Surrogate-model predictions

[estimated r2SCAN+rVV10] Cmcm Pd3Te2(010) on P63/mmc Tl(10-11): work of separation = 1.38 J/m²
[estimated r2SCAN+rVV10] I-42d AgGaS2(110) on R-3m RbDyS2(10-11): work of separation = 0.5 J/m²